Calculated results with some random noise added

1. β-Ga2O3 in C2/m, nearest-neighbor pair of a zirconium atom occupying a gallium site and indium on the gallium site: approximate HSE06 binding energy in the neutral charge state 0.3 eV
2. theta-Al2O3, V_Al vacancy beside Ga at an Al site: approximate HSE06 (remark: Ga_Al–v_Al(-3) may not be converged; v_Al(-3) may not be converged) binding energy (positive if they attract) (Fermi level at the conduction band's bottom) 0.34 eV
3. monoclinic HfO2, W_Hf-Y_Hf pair: approximate HSE06 charge-conserving binding energy for W_Hf(-1) + Y_Hf(-1) → W_Hf–Y_Hf(-2) 0.32 eV
4. diamond cubic Si in Fd-3m, C on Si's site next to a vacancy of Si: approximate HSE06 transition level for -1/-2 relative to the VBM 1.04 eV